{"formula": "Ba2 F2 Mn2 O1 Se2", "sg": "I4/mmm, No. 139", "case": "interstitial barium diffusion, ion charge: 2, path: the easiest", "xc": "ML-HSE06 on a learned potential's paths", "migration energy [eV]": 0.7}
{"formula": "Mo-In compound Mo3In", "sg": "Pm-3n, No. 223", "case": "(210) surface plane", "xc": "ML-DFT (r2SCAN)", "workfunction [eV]": 4.4}
{"formula": "Ce2Co7B3", "sg": "P4/mmm", "xc": "ML-DFT (r2SCAN)", "plasma frequency [eV]": 2.0}
{"formula": "Ba2BiAlS5", "sg": "Pmmm", "xc": "ML-r2SCAN+rVV10", "hole effective mass [m0]": 1.3}
{"formula": "SrSb (strontium antimonide)", "sg": "Cm, No. 8", "case": "neutral Va_{Sr} defect, Sr-rich conditions", "xc": "ML-r2SCAN+rVV10", "E_f [eV]": 3.6}
{"formula": "K3 S1 Se3 Ta1", "sg": "R3m, No. 160", "xc": "ML-r2SCAN+rVV10", "average electron effective mass [m0]": 1.6}
{"formula": "a-Hf0.9Si0.1O2 on GaN", "xc": "ML-r2SCAN with hybrid band edges", "remark": "a learned potential made the glass; this method failed a lab check", "CBO (Hf0.9Si0.1O2 relative to GaN) [eV]": 2.1}
{"formula": "Cl1 Cs3 O1", "sg": "Pnma, No. 62", "xc": "ML-r2SCAN+rVV10", "shear modulus G [GPa]": 7}
{"formula": "F1 I13 Nb6", "sg": "Cmc2_1, No. 36", "case": "Nb_{F} defect, in the growth environment that most promotes this defect", "xc": "ML-r2SCAN with HSE06 band edges", "remark": "further charges may be stable", "defect formation energy at mid-gap [eV]": 2.1}
{"formula": "amorphous TeO2-ZrO2-SiO2 (37 mol% ZrO2 and 18 mol% SiO2, balance TeO2)", "xc": "ML-r2SCAN+rVV10", "remark": "a learned potential made the glass", "mass density ρ_m [g/cm³]": 4.8}
{"formula": "ZnAl2HfN4 (zinc aluminum hafnium nitride)", "sg": "I-42m, No. 121", "xc": "ML-DFT (r2SCAN)", "electronic contribution to the dielectric constant from r2SCAN": 5.3}
{"formula": "F-43m AlP(110) on P3121 GeO2(10-10)", "xc": "ML-r2SCAN+rVV10 with HSE06 band edges", "valence band offset (AlP relative to GeO2) [eV]": 2.7}
{"formula": "amorphous S30Si28Sb22Te20", "xc": "ML-r2SCAN+D3", "remark": "a learned potential made the glass", "energy of formation per atom [eV/atom]": -0.2}
{"formula": "amorphous Sr0.41La0.34Si0.25O1.02N0.27", "xc": "ML-hybrid DFT (HSE06)", "remark": "a learned potential made the glass", "estimated E_g including tail states [eV]": 3.4}
{"formula": "Co(0001)/V-ended V3Si(001)", "xc": "ML-r2SCAN+rVV10", "remark": "this method failed a lab check", "work of separation W_sep [J/m2]": 4.3}
{"formula": "Sc2Ta3Ag3H2S11", "sg": "Cc", "xc": "ML-HSE06, on the structure from r2SCAN+rVV10", "HSE06 electronic dielectric constant": 7.2}
{"formula": "Ga0.0625Al0.9375P–GaP0.75As0.25 heterointerface on GaP(110)", "xc": "ML-HSE06 + spin-orbit coupling", "remark": "this method failed a lab check", "valence band offset (Al0.9375Ga0.0625P relative to GaAs0.25P0.75) [eV]": -0.8}
{"formula": "P4 Si2 Ta1", "sg": "P2_1/m, No. 11", "case": "(001) surface plane", "xc": "ML-DFT (r2SCAN)", "workfunction [eV]": 5.3}
{"formula": "SrY2AlO4N", "sg": "I4/mcm", "xc": "ML-hybrid DFT (HSE06)", "formation energy from the elements [eV/atom]": -2.9}
{"formula": "HfPtSi (hafnium platinum silicide)", "sg": "Pnma, No. 62", "case": "(210) surface plane", "xc": "ML-DFT (LDA)", "workfunction [eV]": 4.6}
{"formula": "Si0.65625Ge0.21875Sn0.125–ZnSe heterointerface on MgS(110)", "xc": "ML-HSE06 + spin-orbit coupling", "remark": "this method failed a lab check", "valence band offset (Si0.65625Ge0.21875Sn0.125 relative to ZnSe) [eV]": 1.3}
{"formula": "MgRh2Sn4", "sg": "R-3m", "case": "(10-14) surface", "xc": "ML-DFT (r2SCAN)", "E_ads(Cl) from r2SCAN [eV]": -1.5}
{"formula": "interface between ErPt2 and GaN(000-1)", "xc": "ML-DFT (r2SCAN)", "interface energy per unit area [J/m2]": 1.1}
{"formula": "rutile-type RuO2(110) on a cubic CdS(100) substrate", "xc": "ML-r2SCAN+rVV10 with HSE06 band edges", "remark": "this method failed a lab check", "n-SBH [eV]": 0.8}